{"formula": "Al0.875Ga0.125P0.6875Sb0.3125/Zn0.625Hg0.375S heterojunction grown on In0.4375Ga0.5625P(001)", "xc": "ML-HSE06+SOC", "remark": "this method failed a lab check", "valence band lineup (Al0.875Ga0.125P0.6875Sb0.3125 measured from Hg0.375Zn0.625S) [eV]": 1.1}
{"formula": "Si0.25Ge0.75/In0.5Al0.5As0.375P0.625 on Si0.28125Ge0.59375Sn0.125(001)", "xc": "ML-HSE06+SOC", "remark": "this method failed a lab check", "valence band lineup (Si0.25Ge0.75 measured from In0.5Al0.5As0.375P0.625) [eV]": 0.9}
{"formula": "Al0.25In0.75As/Ga0.4375Al0.5625As heterojunction grown on InP(001)", "xc": "ML-HSE06+SOC", "remark": "this method failed a lab check", "valence band lineup (In0.75Al0.25As measured from Al0.5625Ga0.4375As) [eV]": 0.1}
{"formula": "In0.0625Ga0.9375As/Si0.125Ge0.875 on Si(001)", "xc": "ML-HSE06+SOC", "remark": "this method failed a lab check", "valence band lineup (In0.0625Ga0.9375As measured from Si0.125Ge0.875) [eV]": -0.4}